# Output of a DFT surrogate for possibly hypothetical materials

ArInGa₄Sn₂Se₂ (Cmcm) | ML-r²SCAN+rVV10 | cohesive energy with SOC: 3.00 eV/atom
Gd4PtC2 (Cmcm) | ML-DFT (r2SCAN) | cohesive energy with SOC: 5.61 eV/atom
Y₂CuGeRh (P4/nmm) | ML-DFT (r2SCAN) | cohesive energy with SOC: 4.98 eV/atom
barium nickel telluride Ba₂Ni₂Te (Cmmm) | ML-DFT (r2SCAN) | cohesive energy with SOC: 3.70 eV/atom
iron copper gold phosphide FeCu₅AuP₂ (P4/mmm) | ML-DFT (r2SCAN) | cohesive energy with SOC: 3.92 eV/atom
manganese gallium palladium sulfide MnGaPd₁₄S₂₁ (P-1) | ML-r²SCAN+rVV10 | cohesive energy with SOC: 4.03 eV/atom
Y-Ni-Sn compound YNiSn₂ (Cmcm) | ML-DFT (r2SCAN) | cohesive energy with SOC: 4.22 eV/atom
Ta₃TeIBr₆ (P3m1) | ML-r²SCAN+rVV10 | cohesive energy with SOC: 4.10 eV/atom
ordered MgS₀.₂₅Se₀.₇₅ (R3m) | ML-r²SCAN+rVV10 | cohesive energy with SOC: 3.79 eV/atom
NbS₄Cl (C2/c) | ML-r²SCAN+rVV10 | cohesive energy with SOC: 4.18 eV/atom
Hf₂ZnCdCu₂Te₅ (P1) | ML-r²SCAN+rVV10 | cohesive energy with SOC: 3.70 eV/atom
Cs₃La₁₂Zr₂Te₆S₄ (P2/m) | ML-r²SCAN+rVV10 | cohesive energy with SOC: 4.84 eV/atom
thorium gallium silver oxide ThGaAgO₆ (P-31c) | ML-DFT (r2SCAN) | cohesive energy with SOC: 4.98 eV/atom
rhodium calcium iridium oxide RhCaIrO₄ (Imma) | ML-DFT (r2SCAN) | cohesive energy with SOC: 5.09 eV/atom
cesium gold tantalum selenide Cs₃Au₃Ta₂Se₈ (P-1) | ML-r²SCAN+rVV10 | cohesive energy with SOC: 4.07 eV/atom
Nb-Mo-Co compound Nb₃MoCo₂ (Fmm2) | ML-DFT (r2SCAN) | cohesive energy with SOC: 5.76 eV/atom